ordered Ba0.25Ca0.75Se (P4/mmm); ML-r2SCAN+rVV10; electron effective mass: 0.44 electron masses
NiPd3O6 (Cmmm); ML-r2SCAN+U; electron effective mass: 1.73 electron masses
Rb2Pd(NO2)2Cl2 (P-1); ML-DFT (r2SCAN); electron effective mass: 3.4 electron masses
Cd(OCs)2 (P-3m1); ML-r2SCAN+rVV10; electron effective mass: 0.44 electron masses
C16H15N3S2 (P-1); ML-r2SCAN+rVV10; electron effective mass: 5.7 electron masses
RuOI2 (Immm); ML-r2SCAN+rVV10; electron effective mass: 0.37 electron masses
Cu3V2O8 (Cmce); ML-r2SCAN+U; electron effective mass: 8.5 electron masses
SnS2F (C2/c); ML-r2SCAN+U; electron effective mass: 0.49 electron masses
MgZnS2 (Pmn21); ML-DFT (r2SCAN); electron effective mass: 0.247 electron masses
KHoS2 (R-3m); ML-r2SCAN+rVV10; electron effective mass: 0.54 electron masses
Cs2PuCl6 (P-3m1); ML-r2SCAN+U+rVV10; electron effective mass: 21.2 electron masses
LaOH (P4/nmm); ML-DFT (r2SCAN); electron effective mass: 0.73 electron masses